{"formula": "Ba3InBi3", "sg": "Pnma", "xc": "ML-r²SCAN+rVV10", "elastic shear modulus [GPa]": 16.4}
{"formula": "AgSbS2", "sg": "Pnma, #62", "xc": "ML-r²SCAN and r²SCAN+rVV10", "static εr": 27.3}
{"formula": "PtAlTe4", "sg": "C2/m, #12", "case": "(1 1 -2) surface plane", "xc": "ML-r2SCAN", "workfunction [eV]": 4.98}
{"formula": "LaPd2Si2C", "sg": "Fmm2, #42", "case": "(0 1 0) surface plane", "xc": "ML-r2SCAN", "surface formation energy [J m-2]": 1.36}
{"formula": "BaSnSi3O9", "sg": "P-6c2", "case": "V on Sn's site", "xc": "ML-HSE06", "remark": "further charges may be stable", "ε(0/-) − Ev [eV]": 3.36}
{"formula": "Na3BN2", "sg": "P21/c", "case": "(001) surface", "xc": "ML-r²SCAN+rVV10", "VBM depth below vacuum [eV]": 2.50}
{"formula": "AlC3Sb4", "sg": "P4_332, #212", "xc": "ML-HSE06", "formation energy per atom [eV/atom]": 0.25}
{"formula": "ML InSe in contact with In (001)", "xc": "ML-r²SCAN+rVV10", "work of separation without relaxation [J m-2]": 0.32}
{"formula": "Ba2Ni2Rh", "sg": "Fmmm, #69", "xc": "ML-r2SCAN", "predicted band gap [eV]": 0.00}
{"formula": "monolayer PtTe2 on PtTe", "xc": "ML-r²SCAN+rVV10 with HSE06 band edges", "remark": "this method failed a lab check", "Schottky barrier to the conduction band [eV]": 0.79}
{"formula": "Cu7In", "sg": "P4/mmm, #123", "case": "(1 1 2) surface plane", "xc": "ML-r2SCAN", "workfunction [eV]": 4.69}
{"formula": "WS2 (0001) (P6_3/mmc)/IrGe (011) (Pnma)", "xc": "ML-r²SCAN+rVV10", "remark": "this method failed a lab check", "W_sep [J m-2]": 0.47}
{"formula": "Ti8NiSn2", "sg": "C2/m", "case": "(131) surface", "xc": "ML-r2SCAN", "surface formation energy [J m-2]": 1.71}
{"formula": "weberite-type Y3TaO7", "sg": "C222_1, #20", "case": "Ba(Y) defect", "xc": "an ML model of the study of a defect (r²SCAN, against HSE06's band edges)", "remark": "further charges may be stable", "E_f(defect) at EF = (EV + EC)/2 for the most favorable chemical potentials [eV]": 0.76}
{"formula": "Sr2V2O7", "sg": "P-1, #2", "xc": "ML-r2SCAN", "remark": "without LO-TO splitting", "highest phonon wavenumber at q = 0 (without LO–TO splitting) [cm-1]": 943}
{"formula": "NiGaClO6", "sg": "P-31c", "xc": "ML-r2SCAN", "effective mass of electrons [mₑ]": 4.6}
{"formula": "CsRbPr2S4", "sg": "R-3m", "xc": "ML-HSE06", "optical dielectric constant": 4.45}
{"formula": "non-crystalline Sb8Te74Se18", "xc": "ML-r²SCAN+rVV10", "remark": "a learned potential made the glass", "ρ [g/cc]": 5.61}
{"formula": "Ir (111)/AlN (10−10) interface", "xc": "ML-r²SCAN+rVV10 with HSE06 band edges", "Schottky barrier to the conduction band [eV]": 3.46}
{"formula": "ML BiOI in contact with TaSe2", "xc": "ML-r²SCAN+rVV10 with HSE06 band edges", "remark": "this method failed a lab check", "Schottky barrier to the conduction band [eV]": 0.76}
{"formula": "PbZrxSn1−xO3 (x = 0.75)/BaxSr1−xZrO3 (x = 0.5) heterostructure grown on BiIn0.5Y0.5O3(001)", "xc": "an ML model of a dielectric-dependent hybrid+SOC", "remark": "this method failed a lab check", "valence-band edge of PbZr0.75Sn0.25O3 above that of Ba0.5Sr0.5ZrO3 [eV]": 1.04}
{"formula": "SrZrO3/BiInxLu1−xO3 (x = 0.25) heterostructure grown on SrZr0.75Sn0.25O3(001)", "xc": "an ML model of a dielectric-dependent hybrid+SOC", "remark": "this method failed a lab check", "valence-band edge of SrZrO3 above that of BiIn0.25Lu0.75O3 [eV]": -1.38}
{"formula": "Cu2CdGe3S8", "sg": "R-3m, #166", "case": "one copper and one cadmium atom with their lattice sites swapped, charge: 0", "xc": "ML-r2SCAN", "site-exchange energy for two neighboring atoms [eV]": 0.15}
{"formula": "CuHgSnTe3", "sg": "Cm, #8", "xc": "ML-r²SCAN+rVV10", "formation energy per atom [eV/atom]": -0.13}
{"formula": "Zr2Ru3SiTe", "sg": "R3m, #160", "case": "(11-20) surface plane", "xc": "ML-r2SCAN", "surface formation energy [J m-2]": 1.75}
{"formula": "YCo3SnB", "sg": "P6/mmm, #191", "case": "(0001) surface plane", "xc": "ML-r2SCAN", "r2SCAN-calculated adsorption energy E_ads for CH3 [eV]": 0.10}
{"formula": "NiPd9Pt2", "sg": "P4/mmm, #123", "xc": "ML-r2SCAN", "predicted band gap [eV]": 0.00}
{"formula": "K2ZnP2O7", "sg": "P4_2/mnm, #136", "xc": "ML-r²SCAN+rVV10", "predicted band gap [eV]": 5.00}
{"formula": "I41md TaAs(001) on Cmcm BaZnOS(110), fit 3", "xc": "ML-r²SCAN+rVV10 with HSE06 band edges", "remark": "this method failed a lab check", "Schottky barrier to the conduction band [eV]": 1.45}
{"formula": "non-crystalline Sn25Ge4Si71", "xc": "ML-r²SCAN with HSE06's shift", "remark": "a learned potential made the glass; this method failed a lab check", "predicted Tauc bandgap Eg [eV]": 0.86}
{"formula": "CsZr9O6N6", "sg": "P-62m", "xc": "ML-r2SCAN", "formation energy per atom [eV/atom]": -2.51}
{"formula": "SrSn (001) (Cmcm) on MgB7 (001) (Imma)", "xc": "ML-r²SCAN+rVV10 with HSE06 band edges", "remark": "this method failed a lab check", "Schottky barrier to the conduction band [eV]": 0.77}